Calculated results with some random noise added

Calculations on the N(O)–V(O) center in tetragonal GeO2 with approximate hybrid DFT (HSE06) yield a transition level below conduction band (+1/-1) of 0.55 eV.

Calculations on the Ca(Al)–Mg(Al) center in sapphire (Al2O3) with approximate hybrid DFT (HSE06) (remark: the host may rearrange around Ca_Al–Mg_Al(+2); the host may rearrange around Ca_Al–Mg_Al(+1)) yield a transition level above valence band (+2/+1) of 0.04 eV.

Calculations on Cl on O's site next to Cl on O's site in beta-Ga2O3 (C2/m) with approximate hybrid DFT (HSE06) yield a binding energy (positive if they attract) (between neutral defects) of -0.79 eV.

Calculations on N on O's site next to a vacancy of Sn in α-SnO (P4/nmm) with approximate hybrid DFT (HSE06) yield a transition level above valence band (-1/-3) of -0.31 eV.

Calculations on the Al(Zn)–V(Te) center in ZnTe with approximate hybrid DFT (HSE06) (remark: the host may rearrange around Al_Zn–v_Te(-1); Al_Zn–v_Te can rearrange into a lower defect) yield a transition level above valence band (+1/-1) of 1.55 eV.

Calculations on the P(S)–H(i) center in 2H-MoS2 with approximate hybrid DFT (HSE06) yield a binding energy (positive if they attract) (Fermi level at the conduction band's bottom) of 1.23 eV.

With approximate hybrid DFT (HSE06), we obtain for the Be(C)–H(i) center in cubic diamond (C) (remark: at or just beyond a band edge in HSE06) a transition level above valence band (+1/0) of 0.03 eV.

With approximate hybrid DFT (HSE06), we obtain for C on Si's site next to N on C's site in 3C-SiC (F-43m) a binding energy (positive if they attract) (C_Si(0) + N_C(+1) → C_Si–N_C(+1)) of 0.26 eV.

With approximate hybrid DFT (HSE06), we obtain for the C(N)–Li(Ga) center in GaN (remark: C_N–Li_Ga(+3) can rearrange into a lower defect; C_N–Li_Ga can rearrange into a lower defect) a transition level above valence band (+3/+1) of 1.82 eV.

With approximate DFT (r2SCAN), we obtain for Cl migration by the vacancy mechanism in LaAlO3 (R-3c) (rhombohedral, on O's site, paired with a vacancy of O, charge +1) (remark: The final single points moved r2SCAN's barrier by +0.20 eV, so it depends on the k-points, or on which electronic state a run finds) a migration barrier (at least along [1 1 0]) of 3.47 eV.

Calculations on the Ba(Hf)–Cu(i) center in monoclinic HfO2 with approximate hybrid DFT (HSE06) yield a binding energy (positive if they attract) (Ba_Hf(-2) + Cu_i(-1) → Ba_Hf–Cu_i(-3)) of 0.23 eV.

Calculations on the B(Si)–Zn(Si) center in Si with approximate hybrid DFT (HSE06) yield a binding energy (positive if they attract) (between neutral defects) of 0.48 eV.

Calculations on tungsten interstitial migration in rutile SnO2 (q=+6) with approximate DFT (r2SCAN) (remark: r2SCAN's barrier changed by -0.32 eV from the smaller supercell to the larger, so it may not be converged in the cell's size; In r2SCAN another form that isn't compact lies up to 0.2 eV below the one that the barrier counts from; The lowest form's or the saddle's largest moves, in the smaller cell and then in HSE06, add up to over 0.8 Å, so HSE06's value is less sure) yield a migration barrier (within the (0 0 1) plane) of 1.79 eV.

Calculations on W on In's site next to Zn on Ga's site in InGaZnO4 (P2/m) (an ordered alloy) with approximate hybrid DFT (HSE06) yield a binding energy (positive if they attract) (Fermi level at the conduction band's bottom) of 0.39 eV.

Calculations on vacancy-assisted diffusion of substitutional tantalum on zirconium sites in rock-salt ZrN with approximate DFT (r2SCAN) yield a migration barrier (in all three dimensions) of 4.18 eV.

With approximate hybrid DFT (HSE06), we obtain for a vacancy of As next to interstitial H in cubic BAs (F-43m) (remark: v_As–H_i(0) can rearrange into a lower defect; v_As–H_i can rearrange into a lower defect; v_As(0) can rearrange into a lower defect) a binding energy (positive if they attract) (between neutral defects) of 3.77 eV.